These notes report only estimates from a machine-learned model of what the named methods would give, not calculations or measurements. Some random noise has been added.

The relaxed film-substrate work of separation that estimated r2SCAN assigns to the Ni(111)/ZrO2(001) (tetragonal zirconia structure) interface with 12.9 atoms of Al per square nanometre (remark: not checked against measurements) is 1.5 J/m².
Based on estimated r2SCAN, the relaxed separation energy per unit area for the Os(0001)/Pt-ended PtCoO2(0001) (delafossite structure) junction incorporating Cl at a dose of 2.1e14 cm^-2 (remark: not checked against measurements) is estimated at about 3.2 J/m².
The estimated r2SCAN+rVV10 separation energy per unit area (after relaxation, impurity kept on the side that minimizes the energy) for the K(110)/GaN(10-10) (wurtzite structure) junction incorporating 10.9 atoms of Si per square nanometre (remark: this method failed its lab check) is about 1.4 J/m2.
Evaluating the relaxed work of separation for calcium hexaboride-type LaB6(111) coated with Pb(001), with 1.08 ML of O at the boundary (remark: this method has passed no lab check, and failed one on pairs that react) with estimated r2SCAN+rVV10 gives 0.26 J/m2.
Result for Ir(001) bonded to Al2O3(100) (β-gallia structure) with 6.1 atoms/nm² of N in between (remark: not checked against measurements), estimated r2SCAN level, relaxed work of separation (impurity left on the energetically preferred surface): 0.10 J/m2.
